ML estimates for known or invented materials (not simulated directly).

ML-r²SCAN gives amorphous C0.41N0.33Y0.26 (mass density 3.254 g cm⁻³) (remark: a learned potential made the glass) a static dielectric constant ε0 of 14.
ML-r²SCAN predicts that amorphous Al0.73Zr0.18La0.09O1.59 (remark: a learned potential made the glass) has a static dielectric constant ε0 of 13.
ML-r²SCAN gives amorphous N0.67Si0.27O0.06 (mass density 2.877 g cm⁻³) (remark: a learned potential made the glass) a static dielectric constant ε0 of 6.6.
ML-r²SCAN gives amorphous Ti0.65Ge0.35Ox (remark: a learned potential made the glass) a static dielectric constant ε0 of 17.
ML-r²SCAN predicts that amorphous Al0.65Y0.27La0.08Ox (remark: a learned potential made the glass) has a static dielectric constant ε0 of 13.
ML-r²SCAN predicts that amorphous Sn68Al23Ga9 oxide (remark: a learned potential made the glass) has a static dielectric constant ε0 of 13.
ML-r²SCAN predicts that amorphous Zn0.65Sn0.17In0.12Mg0.06O1.23 (remark: a learned potential made the glass) has a static dielectric constant ε0 of 14.
ML-r²SCAN gives amorphous W0.47Pb0.42Te0.11O2.05 (remark: a learned potential made the glass) a static dielectric constant ε0 of 18.